Approximate values from a learned model for known or invented materials:

ML-r2SCAN+U gives Ba2CeSe6U (C2/m) a predicted electronic band gap of 0.8 eV.